orthorhombic MnAcCsSe₃ in #63
functional: ML-r2SCAN+rVV10
hole eff. mass: 4.4 mₑ

rhombohedral Ce₂SnSbPt₁₀ in #148
functional: ML-r2SCAN meta-GGA
ρ(300 K): 75 uOhm cm

orthorhombic FeO₄N in #39
functional: ML-r2SCAN+rVV10
electron band mass: 16.1 mₑ

tetragonal ErTi₆As₂PtPb₂ in #136
functional: ML-r2SCAN meta-GGA
ΔH_f: -0.73 eV per atom